Surrogate-model predictions

C (Fd-3m), S on C's site next to interstitial Li by ML-hybrid DFT (HSE06) (remark: shallow levels aren't counted) -> (2+/3+) charge transition level above the VBM 0.65 eV
periclase (MgO), Al–Be complex (AlMg–BeMg) by estimated hybrid DFT (HSE06) -> E_b (Al_Mg (q = +1) + Be_Mg (q = +1) ⇌ (Al_Mg–Be_Mg) (q = +2), isolated defects minus complex) -0.18 eV